Estimated by a model fitted to DFT

orthorhombic hafnia (space group Pca21, no. 29), complex of the C interstitial and the Na interstitial | estimated hybrid DFT (HSE06) (remark: shallow levels aren't counted) | E(+5/+1) - E_VBM 2.97 eV
monoclinic gallium(III) oxide, complex of Ga-site Fe and Ga-site P | ML-estimated hybrid DFT (HSE06) (remark: shallow levels aren't counted) | E(+2/+1) - E_VBM 2.85 eV
zinc blende indium(III) phosphide (space group F-43m, no. 216), complex of In-site Sn and In-site Sr | surrogate hybrid DFT (HSE06) | pairing energy (isolated defects minus complex) for (Sn_In–Sr_In)^{×} formed from Sn_In^{•} + Sr_In′ 0.34 eV
wurtzite gallium(III) nitride (space group P63mc, no. 186), complex of Ga-site Mn and N-site S | estimated hybrid DFT (HSE06) | pairing energy (isolated defects minus complex) for (Mn_Ga–S_N)^{×} formed from Mn_Ga′ + S_N^{•} 0.85 eV
c-boron nitride, complex of N-site O and N-site Se | estimated hybrid DFT (HSE06) | pairing energy (isolated defects minus complex) for neutral defects 2.11 eV
bixbyite indium(III) oxide (space group Ia-3, no. 206), complex of In-site Cu and O-site F | ML-predicted hybrid DFT (HSE06) (remark: shallow levels aren't counted) | E(0/−1) - E_VBM 1.43 eV
C (space group Fd-3m), Ni on C's site next to a vacancy of C | ML-hybrid DFT (HSE06) | pairing energy (isolated defects minus complex) for (Ni_C–V_C)′′′ formed from Ni_C′′ + V_C′ 6.96 eV
molybdenite (molybdenum disulphide) (space group P63/mmc, no. 194), complex of Mo-site B and Mo-site Re | ML-predicted hybrid DFT (HSE06) (remark: shallow levels aren't counted) | E(0/−1) - E_VBM 0.22 eV
zinc-blende CdTe (space group F-43m), F on Te's site next to Ti on Cd's site | surrogate hybrid DFT (HSE06) | pairing energy (isolated defects minus complex) for (F_Te–Ti_Cd)^{•••} formed from F_Te^{•} + Ti_Cd^{••} -0.34 eV
monoclinic IGZO (space group P2/m, no. 10), complex of In-site P and In-site Sb, long-range-ordered alloy | estimated hybrid DFT (HSE06) | pairing energy (isolated defects minus complex) for (P_In–Sb_In)^{••••} formed from P_In^{••} + Sb_In^{••} -0.83 eV
hexagonal lanthana (space group P-3m1, no. 164), complex of O-site I and La-site Sr | ML-hybrid DFT (HSE06) (remark: shallow levels aren't counted) | E(+4/+2) - E_VBM 0.56 eV
3C-silicon carbide (space group F-43m, no. 216), vacancy-assisted diffusion of substitutional O on Si sites, charge state -2 | estimated DFT (r2SCAN) | migration barrier 5.92 eV